Estimates from a network trained on simulations (not first-principles results)

a-Ge0.27Sb0.26Ag0.26Se0.21
functional: ML-r2SCAN meta-GGA
remark: a learned potential made the glass
static dielectric constant ε_0: 30.4

a-As0.45Sb0.36Te0.19
functional: ML-r2SCAN meta-GGA
remark: a learned potential made the glass
static dielectric constant ε_0: 36.5